Within ML-r2SCAN+rVV10, a-B–Si–O–N (24.3 at.% B, 15.6 at.% Si, 45.1 at.% O and 15 at.% N) (remark: a learned potential made the glass) is found to have a Young's modulus E of 61 GPa. Within ML-r2SCAN+rVV10, a-SiBN:H (34 at.% Si, 31 at.% B, 13 at.% N and 22 at.% H, 1.703 g/cc) (remark: a learned potential made the glass) is found to have a Young's modulus E of 64 GPa. Within ML-r2SCAN+rVV10, a-AgGeTe (atomic ratio Ag:Ge:Te = 18:16:66) (remark: a learned potential made the glass) is found to have a Young's modulus E of 29.2 GPa. a-GaSbTeSe (atomic ratio Ga:Sb:Te:Se = 19:13:25:43) was studied in ML-r2SCAN+rVV10 (remark: a learned potential made the glass), where its Young's modulus E equals 23.3 GPa. a-Ba22Hf18.7O59.3 was studied in ML-r2SCAN+rVV10 (remark: a learned potential made the glass), where its Young's modulus E equals 61 GPa. Within ML-r2SCAN+rVV10, amorphous Ta85Ba15 oxide (remark: a learned potential made the glass) is found to have a Young's modulus E of 79 GPa. amorphous Ta68Ti18Ge14 oxide was studied in ML-r2SCAN+rVV10 (remark: a learned potential made the glass), where its Young's modulus E equals 90 GPa. Within ML-r2SCAN+rVV10, amorphous Ta74W19Si7 oxide (remark: a learned potential made the glass) is found to have a Young's modulus E of 73 GPa.